Machine-learning estimates, not calculations

ML-predicted r2SCAN+rVV10 run on P4/mbm YB4(110) on Pm-3m Ti3InN(100) finished: interface separation energy = 3.86 J m-2
ML-predicted r2SCAN+rVV10 run on Pnma Co2Si(100) on Im-3m K(110) finished: interface separation energy = 1.25 J m-2
ML-predicted r2SCAN+rVV10 run on Pm-3m HfRu(111) on R-3m Sr2NI(11-20) (remark: this method failed a lab check: work of separation) finished: interface separation energy = 1.56 J m-2
ML-predicted r2SCAN+rVV10 run on P6_3/mmc MnAs (10-11)/Cmcm InVO4 (010) interface (remark: this method failed a lab check: work of separation) finished: interface separation energy = 1.24 J m-2
ML-predicted r2SCAN+rVV10 run on P4/mmm CoPt (101)/P-3m1 MgBr2 (0001) interface (remark: this method failed a lab check: work of separation) finished: interface separation energy = 0.24 J m-2
ML-predicted r2SCAN+rVV10 run on Fm-3m TbAs (100)/R-3m Ge4As2Te7 (0001) interface (remark: this method failed a lab check: work of separation) finished: interface separation energy = 0.44 J m-2
ML-predicted r2SCAN+rVV10 run on I4/mcm Hf2Si (101)/I4/mcm Zr2Ni (101) interface finished: interface separation energy = 4.12 J m-2
ML-predicted r2SCAN+rVV10 run on Pm-3m ThTe (110)/Ibam V6Si5 (011) interface finished: interface separation energy = 2.19 J m-2
ML-predicted r2SCAN+rVV10 run on Fm-3m Pt (111)/Fd-3m PrPt2 (100) interface finished: interface separation energy = 3.95 J m-2
ML-predicted r2SCAN+rVV10 run on I4/mcm Hf2Si (211)/Pm-3m ZrRu (110) interface finished: interface separation energy = 4.07 J m-2
ML-predicted r2SCAN+rVV10 run on I-43d Y2C3 (110)/Fm-3m Al (100) interface finished: interface separation energy = 1.96 J m-2
ML-predicted r2SCAN+rVV10 run on F-43m AlAs (111)A/R-3m La2GeI2 (0001) interface finished: interface separation energy = 0.26 J m-2
ML-predicted r2SCAN+rVV10 run on Pm-3n Nb3Te(100) on I4/mmm Ca4Bi2O(001) (remark: this method failed a lab check: work of separation) finished: interface separation energy = 1.26 J m-2
ML-predicted r2SCAN+rVV10 run on Fm-3m Li2S (111)/P-3m1 CaMg2Sb2 (0001) interface finished: interface separation energy = 0.48 J m-2
ML-predicted r2SCAN+rVV10 run on Fddd RuGa2 (010)/P6_3/mmc Na3P (0001) interface finished: interface separation energy = 1.28 J m-2
ML-predicted r2SCAN+rVV10 run on I4/m Nb5Se4 (100)/P-3m1 Co2AlSi2 (01-11) interface finished: interface separation energy = 0.81 J m-2
ML-predicted r2SCAN+rVV10 run on P6_222 NbGe2 (10-10)/Im-3m Nb (100) interface finished: interface separation energy = 4.08 J m-2
ML-predicted r2SCAN+rVV10 run on P6/mmm YCo5 (10-10)/R-3m CdCN2 (11-20) interface (remark: this method failed a lab check: work of separation) finished: interface separation energy = 1.74 J m-2
ML-predicted r2SCAN+rVV10 run on P4/mbm Mo3B2(100) on Pbcn FeAl3Si2(100) finished: interface separation energy = 4.06 J m-2
ML-predicted r2SCAN+rVV10 run on I4_1/amd Mo2N (100)/Fm-3m Fe3Al (100) interface finished: interface separation energy = 5.34 J m-2
ML-predicted r2SCAN+rVV10 run on I4_1md NbAs (001)/R-3m ScAlCO (01-12) interface (remark: this method failed a lab check: work of separation) finished: interface separation energy = 1.6 J m-2
ML-predicted r2SCAN+rVV10 run on I4/mmm In (101)/P4/mmm NbRu (101) interface finished: interface separation energy = 2.82 J m-2
ML-predicted r2SCAN+rVV10 run on Im-3m Ta (100)/Pm-3m NiAl (110) interface finished: interface separation energy = 3.68 J m-2
ML-predicted r2SCAN+rVV10 run on Fm-3m YP (100)/I4/mcm Mo2B (001) interface finished: interface separation energy = 3.3 J m-2
ML-predicted r2SCAN+rVV10 run on Cmcm ScGe (111)/I4/mmm Bi2O2Se (112) interface (remark: this method failed a lab check: work of separation) finished: interface separation energy = 1.2 J m-2
ML-predicted r2SCAN+rVV10 run on Pm-3m ZrRu (111)/I4/mmm Pt2Si (100) interface finished: interface separation energy = 4.1 J m-2
ML-predicted r2SCAN+rVV10 run on F-43m BeTe (110)/Fd-3m MgAl2O4 (100) interface finished: interface separation energy = 2.01 J m-2
ML-predicted r2SCAN+rVV10 run on Fm-3m Cu (111)/F-43m ScAuSn (100) interface (remark: this method failed a lab check: work of separation) finished: interface separation energy = 2.22 J m-2
ML-predicted r2SCAN+rVV10 run on Fm-3m Ag (111)/P6_3/m LaBr3 (10-10) interface (remark: this method failed a lab check: work of separation) finished: interface separation energy = 0.42 J m-2
ML-predicted r2SCAN+rVV10 run on Pm-3n W (110)/R-3m B6As (10-11) interface (remark: this method failed a lab check: work of separation) finished: interface separation energy = 3.61 J m-2
ML-predicted r2SCAN+rVV10 run on Pnnm PtGe2 (101)/Fm-3m CaS (100) interface (remark: this method failed a lab check: work of separation) finished: interface separation energy = 0.74 J m-2
ML-predicted r2SCAN+rVV10 run on Cu (001) on delafossite-structured PdCoO2 (01−12) (remark: this method has passed no lab check, and failed one on pairs that react) finished: work of interfacial separation per unit area = 2.28 J m-2